A fitted model's guesses for materials that may not exist (not calculations).

ordered CsI0.375Br0.625 (10-17) (space group R-3m); ML-r2SCAN; ionisation energy: 5.40 eV
BaNd2ZnO5 (101) (space group I4/mcm), from the bulk band edges; ML-HSE06 (remark: 4f levels left out); ionisation energy: 5.84 eV
P42/nmc ZrO2(100) with an I4/mcm Ba3SiO5(112) overlayer, coincidence cell 3; ML-r2SCAN+rVV10 (remark: this method failed a lab check); work of separation W_sep: 1.31 J m-2
NaZnSb (space group F-43m), (110) surface; ML-r2SCAN; ionisation energy: 3.59 eV
Ge/SiGe (46.875% Ge) heterostructure grown on InAs(110); ML-HSE06 with spin–orbit coupling (remark: this method failed a lab check); ΔEc (Si0.53125Ge0.46875 relative to Ge): 0.10 eV
NiV4O11 (010) (space group P21/c), from the bulk band edges; ML-HSE06; ionisation energy: 9.24 eV
SrAl2ZrO6 (001) (space group C2/c); an ML model of the study of adsorption in HSE06 (starting from r2SCAN's structures); ΔE_F* (HSE06): 1.60 eV
MgZn2N2 (space group P-3m1), Li on Mg's site; ML-DD-RSH-CAM (remark: further charges may be stable); acceptor level (−/0) above Ev: 0.00 eV
Ac2Ge3 (space group I-42d); ML-r2SCAN; bulk modulus B0: 59 GPa
ordered Cd0.75Hg0.25Te (space group P212121); ML-HSEsol; low-frequency dielectric constant: 12.0
NaRb2ScCl6 (space group P21); ML-r2SCAN+rVV10; formation energy: -2.41 eV atom⁻¹
Ga(010) bonded to Si2N2O(010); ML-r2SCAN+rVV10 (remark: this method failed a lab check); work of separation W_sep: 1.66 J m-2
ZnSe/Al0.25Ga0.75As0.9375P0.0625 heterostructure grown on Ge(001); ML-HSE06 with spin–orbit coupling (remark: this method failed a lab check); ΔEc (Al0.25Ga0.75As0.9375P0.0625 relative to ZnSe): 0.14 eV
YThCN (110) (space group P4/mmm); ML-r2SCAN; E_vac − EF: 2.54 eV
SrMgSi2 (space group Cmcm); ML-r2SCAN; estimated band gap: 0.00 eV
ErSb deposited on SiGe(001); ML-r2SCAN; interfacial energy per unit area (γ_int): 0.88 J m-2